# Estimates from a network trained on simulations for materials that may not exist (not simulated directly)

GeO (Pnma, no. 62)
functional: ML-optB86b-vdW
formation energy: -1.19 eV per atom